Neural-network predictions for possibly hypothetical materials (not simulated directly):

Calculations on orthorhombic Sn₂V₆YGe₄ in Pmma with ML-r2SCAN yield a predicted bandgap of 0.00 eV.